Surrogate-model predictions

{"formula": "β-gallium sesquioxide", "case": "migration of the Cu_Ga–v_Ga pair, net charge -5", "xc": "ML-DFT-HSE06", "migration barrier [eV]": 1.8}
{"formula": "monoclinic hafnium(IV) oxide", "case": "P_Hf-N_O associate", "xc": "ML-estimated DFT-HSE06", "remark": "shallow levels aren't counted", "E_c − ε(+4/+3) [eV]": 4.01}
{"formula": "wurtzite GaN", "sg": "P63mc", "case": "Mn on Ga's site next to S on N's site", "xc": "ML-estimated DFT-HSE06", "complex binding energy (positive if bound) for neutral defects [eV]": 2.45}
{"formula": "corundum (aluminum(III) oxide)", "case": "K_i-Ca_Al associate", "xc": "ML-predicted DFT-HSE06", "complex binding energy (positive if bound) for Fermi energy at the conduction band edge [eV]": 0.2}
{"formula": "elemental silicon-I", "case": "Li_i-C_i associate", "xc": "ML-DFT-HSE06", "remark": "shallow levels aren't counted", "ε(0/-1) − E_v [eV]": 1.05}
{"formula": "orthorhombic nickel monosilicide", "case": "migration of the Pt_Si–v_Si pair", "xc": "ML-predicted DFT-r2SCAN", "migration barrier [eV]": 1.99}
{"formula": "zinc-blende gallium(III) antimonide", "sg": "F-43m, #216", "case": "Cr_i-K_Ga associate", "xc": "estimated DFT-HSE06", "remark": "shallow levels aren't counted", "ε(0/-1) − E_v [eV]": 0.55}
{"formula": "germanium-I", "case": "Zn_Ge-Hf_Ge associate", "xc": "surrogate DFT-HSE06", "complex binding energy (positive if bound) for Hf_Ge^0 + Zn_Ge^-2 -> (Hf_Ge–Zn_Ge)^-2 [eV]": 0.05}
{"formula": "α-quartz silicon(IV) oxide", "sg": "P3221, #154", "case": "Lu_Si-Ga_Si associate", "xc": "ML-estimated DFT-HSE06", "remark": "shallow levels aren't counted", "ε(+1/0) − E_v [eV]": 0.76}
{"formula": "indium gallium zinc oxide", "sg": "P2/m, #10", "case": "Sr_In-B_Ga associate, alloy in an ordered configuration", "xc": "ML-DFT-HSE06", "complex binding energy (positive if bound) for Fermi energy at the valence band edge [eV]": 0.54}
{"formula": "zinc-blende cadmium(II) telluride", "case": "germanium diffusing interstitially, doubly positive", "xc": "ML-DFT-HSE06", "migration barrier [eV]": 0.77}
{"formula": "HfZrO4", "sg": "Pc", "case": "Lu on Zr's site next to Mg on Zr's site, an ordered alloy", "xc": "ML-predicted DFT-HSE06", "remark": "shallow levels aren't counted", "E_c − ε(-1/-3) [eV]": 4.03}